Neural-network predictions.

orthorhombic PtSi(100) contact to SiO2(101) [I-42d] / ML-r2SCAN+rVV10 with HSE06 band edges (remark: this method failed a lab check) / electron Schottky barrier: 3.52 eV
P63/mmc Ta4AlC3(0001) on P4/nmm PrOBr(001) / ML-r2SCAN+rVV10 with HSE06 band edges (remark: this method failed a lab check; 4f levels left out) / electron Schottky barrier: 1.47 eV
cubic InTe(100) contact to trigonal SnS2(0001) / ML-r2SCAN+rVV10 with HSE06 band edges (remark: this method failed a lab check) / electron Schottky barrier: 0.23 eV
cubic Ir(110) contact to trigonal Te(10-10) / ML-r2SCAN+rVV10 with HSE06 band edges (remark: this method failed a lab check) / electron Schottky barrier: 0.24 eV
tetragonal W2B(001) contact to orthorhombic BiTaO4(010) / ML-r2SCAN+rVV10 with HSE06 band edges (remark: this method failed a lab check) / electron Schottky barrier: 1.40 eV
cubic Al(111) contact to rhombohedral Fe2O3(0001) / ML-r2SCAN+rVV10 with HSE06 band edges (remark: this method failed a lab check) / electron Schottky barrier: 0.98 eV
orthorhombic IrSi(011) contact to cubic SrS(100) / ML-r2SCAN+rVV10 with HSE06 band edges (remark: this method failed a lab check) / electron Schottky barrier: 1.15 eV
R-3m PtCoO2(0001) on C2/m Ga4GeO8(20-1) / ML-r2SCAN+rVV10 with HSE06 band edges (remark: this method failed a lab check) / electron Schottky barrier: 0.98 eV